Task: estimate the ML-r2SCAN meta-GGA result for ScNiSb (space group F-43m).
Answer: static permittivity 21

Q: What does ML-r2SCAN meta-GGA give for O6RhSr3Y (space group P3m1, trigonal)?
A: The static permittivity is 14.

Task: estimate the ML-r2SCAN meta-GGA result for BaF4OSn (space group Pbcm, orthorhombic).
Answer: static permittivity 9

Q: What does ML-r2SCAN meta-GGA give for olivine S4Tm2Zn?
A: The static permittivity is 13.

Task: estimate the ML-r2SCAN+U and HSE06 result for Ni2MnO4 (space group Cmmm).
Answer: static permittivity 10

Task: estimate the ML-HSEsol result for ordered Al0.8In0.1Ga0.1As0.2P0.8 (space group R3m, rhombohedral).
Answer: static permittivity 10

Task: estimate the ML-r2SCAN+rVV10 and HSE06 result for Na2O5Ru (space group P4mm, tetragonal).
Answer: static permittivity 5.8

Q: What does ML-HSE06 hybrid DFT give for N3SrTaZn (space group Cc, monoclinic)?
A: The static permittivity is 12.

Q: What does ML-r2SCAN and r2SCAN+rVV10 give for Ra3S4Sr (space group Cmmm, orthorhombic)?
A: The static permittivity is 14.

Q: What does ML-r2SCANh give for Li2Se4V3 (space group P-3m1, trigonal)?
A: The static permittivity is 12.

Q: What does ML-r2SCAN and r2SCAN+rVV10 give for ordered SnS0.875Se0.125 (space group R3m, rhombohedral)?
A: The static permittivity is 30.

Task: estimate the ML-r2SCAN meta-GGA result for RbMgH2F (space group P4/mmm).
Answer: static permittivity 8

Q: What does ML-r2SCAN+U give for CoCuO2 (space group R-3m, rhombohedral)?
A: The static permittivity is 10.

Task: estimate the ML-r2SCAN and r2SCAN+rVV10 result for GdF3 (space group C2/m).
Answer: static permittivity 11

Q: What does ML-r2SCAN+U and HSE06 give for MnO8Tl2W (space group Pc, monoclinic)?
A: The static permittivity is 30.

Q: What does ML-PBE0 give for Ba9Ni3O4S8 (space group Immm, orthorhombic)?
A: The static permittivity is 16.

Task: estimate the ML-r2SCAN meta-GGA result for Mg2N3Pu (space group Pnma, orthorhombic).
Answer: static permittivity 25

Q: What does ML-r2SCAN and r2SCAN+rVV10 give for La4N2Te2S (space group C2/m)?
A: The static permittivity is 20.

Q: What does ML-r2SCAN meta-GGA give for GdO4Pb (space group P2/c, monoclinic)?
A: The static permittivity is 18.

Task: estimate the ML-r2SCAN meta-GGA result for pseudobrookite Ga2O5Ti.
Answer: static permittivity 25

Q: What does ML-r2SCAN and PBEsol+U give for Sr2Cu2NiO2Se2 (space group I4/mmm)?
A: The static permittivity is 20.

Q: What does ML-r2SCANh give for Na7Li9V10WO36 (space group R3)?
A: The static permittivity is 8.

Task: estimate the ML-r2SCAN, with HSE06's ε∞ result for NiNbAsO6 (space group C2/m).
Answer: static permittivity 18

Q: What does ML-r2SCAN and r2SCAN+rVV10 give for Eu3F6I3La (space group P63/mmc, hexagonal)?
A: The static permittivity is 11.